Output of a DFT surrogate for known or invented materials (not calculations):

Calculations on monolayer InSe on PtTe with ML-r2SCAN+rVV10 yield a unrelaxed work of separation of 0.31 J/m².
With ML-r2SCAN+rVV10, we obtain for monolayer BiOCl on Rh(110) a unrelaxed work of separation of 0.87 J/m².